Estimates from a network trained on simulations for known or invented materials (not calculations):

1. AlSiON glass (30.8 at.% Al, 12 at.% Si, 31.5 at.% O and 25.8 at.% N): ML-r2SCAN+rVV10 (remark: a learned potential made the glass) formation energy -2.24 eV per atom
2. Cs₂NaYBr₆ (cesium sodium yttrium bromide) (Fm-3m, no. 225), interstitial H (Hᵢ): ML-DD-RSH-CAM (remark: further charges may be stable) acceptor ionization energy (1-/0) 4.38 eV
3. Ca₂Co₂AgHgC₆O₁₈ (P-1, no. 2), absolute temperature 300 K: ML-r²SCAN κ_L (isotopically pure) 1.67 W/mK
4. Nb-Mn-Fe-Pd compound NbMnFePd (F-43m, no. 216): ML-r²SCAN estimated electronic band gap 0.00 eV